{"compound": "ZrOs2/diamond(110) stack", "method": "ML-r2SCAN with HSE06 band edges", "remark": "this method failed a lab check", "Schottky barrier Φn [eV]": 4.19}
{"compound": "HfPt3/boron arsenide (001) stack", "method": "ML-r2SCAN with HSE06 band edges", "remark": "this method failed a lab check", "Schottky barrier Φn [eV]": 1.34}
{"compound": "ScNi/AlGaN2(000-1) stack", "method": "ML-r2SCAN with HSE06 band edges", "remark": "this method failed a lab check", "Schottky barrier Φn [eV]": 1.13}
{"compound": "ZrW2/boron arsenide (001) stack", "method": "ML-r2SCAN with HSE06 band edges", "remark": "this method failed a lab check", "Schottky barrier Φn [eV]": 1.00}